Within ML-HSE06 with spin-orbit coupling where it matters, averaged at 300 K, over all directions, InGa3N4 (space group Cm) is found to have a mean hole mass in HSE06 of 1.20 mₑ. Within ML-DFT (r2SCAN), IrPt/amorphous HfO2, interfacial oxygen 4.5 nm⁻² (remark: a learned potential made the glass; this method failed a lab check) is found to have an effective work function of 5.83 eV. Within ML-r2SCAN with HSE06's shift, amorphous 58TiO2·34HfO2·8PbO (remark: a learned potential made the glass; this method failed a lab check) is found to have an estimated Tauc gap of 3.99 eV. Within ML-hybrid DFT (HSE06), a-Si0.62Sr0.38O1.389N0.154 (remark: a learned potential made the glass) is found to have an estimated gap with tail states of 4.63 eV. Within ML-DFT (r2SCAN), amorphous Fe43Nb22B35 alloy (remark: a learned potential made the glass) is found to have a density of 7.34 g/cm³. NaPbInCl6 (space group #163) was studied in ML-r2SCAN+rVV10, where its hole mass equals 1.68 m_e. La2Ni8As (space group #38) was studied in ML-DFT (r2SCAN), where its resistivity at 300 K equals 54 μΩ cm. Fm-3m Pt(111) on top of Pbcn BiVO4(010) was studied in ML-r2SCAN+rVV10 with HSE06 band edges (remark: this method failed a lab check), where its electron barrier equals 0.92 eV. Within ML-DD-RSH-CAM, a ruthenium antisite on the bismuth site (RuBi) in Bi12RuO20 (space group #197) (remark: further charges may be stable) is found to have a transition level above valence band (+1/0) of 1.15 eV. Within ML-DFT (r2SCAN), TiSiO4(110) (space group #113) is found to have an ionization potential of 7.91 eV. a film of Fm-3m MgO(100) on I-42d AgGaTe2(110) was studied in ML-r2SCAN+rVV10 with HSE06 band edges, where its valence offset (film less substrate) equals -1.49 eV. V(Mo) migration in Mo3Ga2 (space group #127) (path: the easiest) was studied in ML-r2SCAN on a learned potential's paths, where its migration barrier equals 2.15 eV. crystalline Mo3Ag/amorphous SiO2 was studied in ML-DFT (r2SCAN) (remark: a learned potential made the glass; this method failed a lab check), where its effective work function equals 4.12 eV. Within ML-DFT (r2SCAN), the amorphous SiO2/HfO2 interface with 3.6×10¹⁴ mercury atoms per cm² added as an oxide layer (remark: a learned potential made the glass; this method failed a lab check; the HfO2 is largely crystalline) is found to have a threshold shift of -0.661 V. Within ML-r2SCAN with HSE06's shift, a-Ge28Si35Te37 (remark: a learned potential made the glass; this method failed a lab check) is found to have an estimated Tauc gap of 0.68 eV. The germanium vacancy (VGe) in Na3GeTe3 (space group #15) (growth conditions most conducive to defect formation) was studied in ML-r2SCAN+rVV10 with HSE06 band edges (remark: further charges may be stable), where its formation energy with Fermi level in mid gap equals 1.48 eV.